In0.1875Ga0.8125Sb/In0.0625Al0.9375As on GaSb(001) by ML-HSE06 + SOC (remark: this method failed a lab check) -> conduction band offset of In₀.₀₆₂₅Al₀.₉₃₇₅As with respect to In₀.₁₈₇₅Ga₀.₈₁₂₅Sb -0.03 eV
In₀.₅₆₂₅Al₀.₄₃₇₅As₀.₉₃₇₅P₀.₀₆₂₅/Si₁₋ₓGeₓ (x = 0.65625) heterojunction on a (110) AlAs substrate by ML-HSE06 + SOC (remark: this method failed a lab check) -> conduction band offset of Si₀.₃₄₃₇₅Ge₀.₆₅₆₂₅ with respect to In₀.₅₆₂₅Al₀.₄₃₇₅As₀.₉₃₇₅P₀.₀₆₂₅ -0.05 eV
In0.3125Ga0.6875As0.875P0.125/Al0.3125Ga0.6875As0.5625Sb0.4375 on InP(110) by ML-HSE06 + SOC (remark: this method failed a lab check) -> conduction band offset of Al₀.₃₁₂₅Ga₀.₆₈₇₅As₀.₅₆₂₅Sb₀.₄₃₇₅ with respect to In₀.₃₁₂₅Ga₀.₆₈₇₅As₀.₈₇₅P₀.₁₂₅ 0.68 eV
AlAs0.75P0.25/In0.125Al0.875P on GaP0.875Sb0.125(001) by ML-HSE06 + SOC (remark: this method failed a lab check) -> conduction band offset of In₀.₁₂₅Al₀.₈₇₅P with respect to AlAs₀.₇₅P₀.₂₅ -0.07 eV
Si₀.₇₈₁₂₅Ge₀.₁₂₅Sn₀.₀₉₃₇₅/Ge heterojunction on a (001) Si₀.₂₅Ge₀.₇₅ substrate by ML-HSE06 + SOC (remark: this method failed a lab check) -> conduction band offset of Ge with respect to Si₀.₇₈₁₂₅Ge₀.₁₂₅Sn₀.₀₉₃₇₅ 0.41 eV
ZnSe/In₀.₁₈₇₅Al₀.₂₅Ga₀.₅₆₂₅As₀.₄₃₇₅P₀.₅₆₂₅ heterojunction on a (001) GaAs substrate by ML-HSE06 + SOC (remark: this method failed a lab check) -> conduction band offset of In₀.₁₈₇₅Al₀.₂₅Ga₀.₅₆₂₅As₀.₄₃₇₅P₀.₅₆₂₅ with respect to ZnSe 0.24 eV
Si₁₋ₓGeₓ (x = 0.875)/In₀.₁₈₇₅Al₀.₈₁₂₅As₀.₇₅Sb₀.₂₅ heterojunction on a (001) GaAs substrate by ML-HSE06 + SOC (remark: this method failed a lab check) -> conduction band offset of In₀.₁₈₇₅Al₀.₈₁₂₅As₀.₇₅Sb₀.₂₅ with respect to Si₀.₁₂₅Ge₀.₈₇₅ -0.01 eV
InAs₁₋ₓSbₓ (x = 0.125)/InAs₁₋ₓPₓ (x = 0.375) heterojunction on a (110) InAs substrate by ML-HSE06 + SOC (remark: this method failed a lab check) -> conduction band offset of InAs₀.₆₂₅P₀.₃₇₅ with respect to InAs₀.₈₇₅Sb₀.₁₂₅ 0.07 eV
InAs/In₀.₆₂₅Al₀.₃₇₅P₀.₆₈₇₅Sb₀.₃₁₂₅ heterojunction on a (001) InAs substrate by ML-HSE06 + SOC (remark: this method failed a lab check) -> conduction band offset of In₀.₆₂₅Al₀.₃₇₅P₀.₆₈₇₅Sb₀.₃₁₂₅ with respect to InAs 0.86 eV
InAs₁₋ₓPₓ (x = 0.8125)/Hg₀.₆₂₅Cd₀.₁₈₇₅Mg₀.₁₈₇₅S₀.₈₇₅Se₀.₁₂₅ heterojunction on a (001) InAs substrate by ML-HSE06 + SOC (remark: this method failed a lab check) -> conduction band offset of Hg₀.₆₂₅Cd₀.₁₈₇₅Mg₀.₁₈₇₅S₀.₈₇₅Se₀.₁₂₅ with respect to InAs₀.₁₈₇₅P₀.₈₁₂₅ -0.43 eV
AlP/In₀.₇₅Al₀.₀₆₂₅Ga₀.₁₈₇₅P heterojunction on a (001) GaAs₀.₁₈₇₅Sb₀.₈₁₂₅ substrate by ML-HSE06 + SOC (remark: this method failed a lab check) -> conduction band offset of In₀.₇₅Al₀.₀₆₂₅Ga₀.₁₈₇₅P with respect to AlP 0.11 eV
Zn₀.₈₁₂₅Cd₀.₁₂₅Mg₀.₀₆₂₅S₀.₃₁₂₅Te₀.₆₈₇₅/Zn₀.₇₅Cd₀.₂₅S₀.₁₈₇₅Se₀.₁₂₅Te₀.₆₈₇₅ heterojunction on a (110) Hg₀.₂₅Mg₀.₇₅Se substrate by ML-HSE06 + SOC (remark: this method failed a lab check) -> conduction band offset of Zn₀.₇₅Cd₀.₂₅S₀.₁₈₇₅Se₀.₁₂₅Te₀.₆₈₇₅ with respect to Zn₀.₈₁₂₅Cd₀.₁₂₅Mg₀.₀₆₂₅S₀.₃₁₂₅Te₀.₆₈₇₅ 0.02 eV